These calculated values have been blurred a little, so none is exact

monoclinic HfO2, titanium incorporated on the hafnium sublattice paired with an oxygen vacancy
functional: approximate HSE06
transition level above valence band (+1/0): 3.87 eV